# Output of a DFT surrogate for possibly hypothetical materials (not simulated directly)

When the W(H) alloy at 900 K is calculated with ML-DFT-r2SCAN, the free energy of solute segregation to grain boundaries is -1.36 eV.
When monoclinic Mg3Sc3Mn16AlSi (space group #8) is calculated with ML-DFT-r2SCAN, the ħω_p is 1.26 eV.
We ran ML-DFT-r2SCAN on orthorhombic Ba2ZnGa3(010) surface (space group #65) and found that its E_vac − EF is 1.86 eV.
When S_K in orthorhombic KFe2S3 (space group #63) (in the growth that favours it most) is calculated with ML-r²SCAN with HSE06 band edges (remark: further charges may be stable), the ΔHf (EF = E_VBM + Eg/2) is 1.21 eV.
We ran an ML model of a dielectric-dependent hybrid + spin-orbit coupling on the junction between PbTiO3 and KSb0.25Nb0.75O3 grown on LaScO3(001) (remark: this method failed a lab check) and found that its conduction band discontinuity ΔEc (positive if higher in KNb0.75Sb0.25O3) is -0.34 eV.
We ran ML-r²SCAN+rVV10 on monoclinic RbAg2Te2 (space group #11) (remark: without LO-TO splitting) and found that its highest phonon wavenumber at q = 0 (without LO–TO splitting) is 164 cm⁻¹.
We ran ML-r²SCAN with hybrid band edges on an amorphous Ho0.7Sc0.3O1.8/4H-SiC stack (remark: a learned potential made the glass; this method failed a lab check; 4f levels left out) and found that its conduction band offset (Ho0.7Sc0.3O1.8 relative to 4H-SiC) is 0.30 eV.
We ran ML-DFT-r2SCAN on neutral V_O in tetragonal Zn4O3Se (space group #121) (O-rich) and found that its defect formation energy is 3.93 eV.
When trigonal LiLaCdP2 (space group #164) is calculated with ML-DFT-r2SCAN, the estimated energy gap is 1.25 eV.
When NaNbO3 (space group Pc) is calculated with ML-r²SCAN, quasi-harmonic to first order, the r2SCAN-calculated average linear thermal expansivity at room temperature is 14.2 10⁻⁶/K.
When a ScRu/GaN(0001) Schottky contact is calculated with ML-r²SCAN with HSE06 band edges (remark: this method failed a lab check), the barrier height ΦBn is 0.97 eV.
We ran ML-DFT-r2SCAN on a pair of Sc_Fe and Fe_Sc antisite defects in cubic ScMgFe4 (space group #216) (charge: 0) and found that its formation energy of a pair of neighbouring anti-site defects is 1.38 eV.
When monoclinic Na2N2O4 (space group #14) is calculated with ML-DFT-r2SCAN (remark: without LO-TO splitting), the highest phonon wavenumber at q = 0 (without LO–TO splitting) is 1414 cm⁻¹.
When Ca3Ag3Ge8 (space group Immm) is calculated with ML-r²SCAN+rVV10, the estimated energy gap is 0.00 eV.
When a La5Si3/ZnO(0001) Schottky contact is calculated with ML-r²SCAN with HSE06 band edges (remark: this method failed a lab check), the barrier height ΦBn is -0.50 eV.
We ran an ML model of a dielectric-dependent hybrid + spin-orbit coupling on PbHfO3/SrHf0.25Sn0.75O3 on BiInO3(001) (remark: this method failed a lab check) and found that its conduction band discontinuity ΔEc (positive if higher in SrHf0.25Sn0.75O3) is 0.25 eV.